Estimates, from a fitted model

ML-estimated coefficient of linear thermal expansion [10⁻⁶/K]
FeMoO3 = 8.7
ClFe5O11Ti2 = 9.0
Mo0.5V0.5 = 7.4
Mn2Si = 13.3
N2O2Pr2Si = 8.5
BaCeS3 = 11.0
Ba2Y0.99Tb0.01NbS6 = 12.1
Hf2SSi = 8.8
Ge2Ru = 10.5
Mo0.99W0.01 = 5.1
Ge2Re = 10.0
Cd2Si = 16.2
CaMg(GeO3)2 = 9.0
In0.9438Al0.0292Te = 22.3
SrNa0.85Ag0.15F2.8O0.1 = 23.5
AlNbPd2 = 12.3
O10Pr3Sr4Y = 11.2
AlNb3O9 = 5.9
RbSnPO5 = 9.0
InLuO3 = 7.6
Ga0.02Cu2Ge0.98Se3 = 9.5
Si0.68Ge0.32C2N3 = 6.8
Al2Ca3O12Ti3 = 8.7
ZrH9C3Se2F5 = 26.3